Read every value below as a machine-learned estimate of what the stated method would give, not as a calculation or measurement. Some random noise has been added.

ML-estimated r2SCAN+rVV10 | a layer of TiAl(101) on a substrate of Hf-terminated SrHfO3(010) with C at 6.5 atoms per nm² sandwiched between them (remark: this method failed a lab check: a work of adhesion's change between two substrates) | relaxed separation work (lower of the values for leaving the impurity on the film or on the substrate) | 1.62 J/m2
For Si-terminated Mo3Si(110) coated with Pb(001), with 4.5 F atoms per square nanometre at the boundary (remark: this method has passed no lab check, and failed one on pairs that react), the interfacial work of separation at the ML-estimated r2SCAN+rVV10 level of theory is 1.0 J/m2.
Method: ML-estimated DFT (r2SCAN); property: relaxed film-substrate work of separation; structure: Fe(110) on TiN(001) with 0.60 ML of O between them (remark: not checked against measurements); value: about 1.9 J/m2.
With the ML-estimated r2SCAN+rVV10 functional, the film-substrate work of separation (including relaxation, with the impurity remaining on the surface where it is more stable) for an interface holding 3.5 O atoms per square nanometre between Co(0001) and Mo2C(101) (remark: this method has passed no lab check, and failed one on pairs that react) works out to 3.02 J/m2.
In ML-estimated r2SCAN+rVV10, the work of separation (relaxed, with the impurity staying on whichever surface gives the lower energy) associated with Tl(0001) deposited over Si at 5.0 atoms per nm² on Ti-terminated Ti2AlN(0001) (remark: this method has passed no lab check, and failed one on pairs that react) is 1.55 J/m2.
What does ML-estimated r2SCAN+rVV10 give for the relaxed separation energy per unit area of the Cu(111)/NiSi(011) boundary decorated with 5.3 atoms of Cl per square nanometre (remark: this method has passed no lab check, and failed one on pairs that react)? 0.3 J/m2.
The entry for the In(101)/BaWO4(001) interface after the addition of S at an areal density of 11.1 nm^-2 (remark: this method failed a lab check: a work of adhesion's change between two substrates) records the ML-estimated r2SCAN+rVV10 interfacial work of separation as about 0.45 J/m2.
If you need the work of adhesion (energy per area to part the interface into relaxed surfaces, leaving the impurity where the energy is lower) for Pt3Sn(111) bonded to Pd-terminated PdCoO2(0001) with Al at a dose of 1.2e15 cm^-2 in between (remark: not checked against measurements), ML-estimated DFT (r2SCAN) gives about 3.52 J/m2.
Result for the Ag(001)/ZnO(10-10) junction incorporating 5.0e14 atoms/cm² of Cr (remark: not checked against measurements), ML-estimated DFT (r2SCAN) level, relaxed work of separation: about 1.7 J/m2.
Evaluating the interfacial work of separation for Cu(111) deposited over a sheet density of 3.3e14 N atoms per cm² on Zr-terminated ZrB2(0001) (remark: not checked against measurements) with ML-estimated DFT (r2SCAN) gives 2.7 J/m2.
ML-estimated DFT (r2SCAN) predicts the work of separation (relaxed, with the impurity staying on whichever surface gives the lower energy) for the W(110)/CaO(110) interface with Zr at an areal density of 4.6 nm^-2 (remark: not checked against measurements) to be 2.4 J/m2.
With exchange and correlation described by ML-estimated DFT (r2SCAN), the relaxed work of separation (impurity left on the energetically preferred surface) for a film of Au(001) on ReB2(10-10) with 0.12 ML of H at the interface (remark: not checked against measurements) is about 2.3 J/m2.
For the Os(0001)/YF3(001) boundary decorated with S at a coverage of 3/4 ML (remark: this method failed a lab check: a work of adhesion's change between two substrates), the relaxed separation work (lower of the values for leaving the impurity on the film or on the substrate) at the ML-estimated r2SCAN+rVV10 level of theory is 0.3 J/m2.
Going by ML-estimated r2SCAN+rVV10, the relaxed adhesion energy (work per area to split the interface, minimized over which surface keeps the impurity) for Pt(001) on SrF2(111) with 4.3e14 atoms/cm² of H between them (remark: this method failed a lab check: a work of adhesion's change between two substrates) should be 0.5 J/m2.
The ML-estimated DFT (r2SCAN) data give the relaxed film-substrate work of separation for the interface between Co(0001) and tetragonal zirconia-type ZrO2(101) containing S at a coverage of 0.67 ML (remark: not checked against measurements) as 0.12 J/m2.
